Surrogate-model predictions

Within ML-HSE06, I replacing a N atom paired with a N atom at an interstitial site in hexagonal GaN is found to have a binding energy of the complex formed via I_N(+2) + N_i(0) → I_N–N_i(+2) of -0.71 eV.

As on N's site next to Y on Al's site in wurtzite AlN was studied in ML-HSE06, where its stabilization energy of the pair in As_N(+3) + Y_Al(+1) → As_N–Y_Al(+4) equals 0.96 eV.

N on Se's site next to Nb on Zn's site in zinc-blende ZnSe in F-43m was studied in ML-predicted HSE06, where its E_B (neutral) equals 2.76 eV.

An interstitial N atom immediately neighbouring a single Mn interstitial in zinc-blende GaAs in F-43m was studied in ML-HSE06, where its E_B (neutral) equals 1.66 eV.

A complex of a W_Zr substitution and a Na atom at an interstitial site in monoclinic ZrO2 was studied in estimated HSE06, where its binding energy (positive if they attract) (W_Zr(+2) + Na_i(+1) → W_Zr–Na_i(+3)) equals -0.11 eV.

Within surrogate HSE06, Ta on the Ce sublattice paired with La at a site normally held by Ce at nearest-neighbour distance in fluorite CeO2 is found to have a stabilization energy of the pair in La_Ce(0) + Ta_Ce(+2) → La_Ce–Ta_Ce(+2) of 0.49 eV.

A nearest-neighbor pair of a Li atom at an interstitial site and interstitial Co in BN in F-43m was studied in surrogate HSE06 (remark: shallow levels aren't counted), where its ε(+2/+1) above the valence band maximum equals 3.66 eV.

A nearest-neighbor pair of an extra, interstitial Cl atom and Ti on the Mo site in 2H-MoS2 in P63/mmc was studied in surrogate HSE06, where its binding energy (positive if they attract) (Ti_Mo(-2) + Cl_i(+1) → Ti_Mo–Cl_i(-1)) equals 1.53 eV.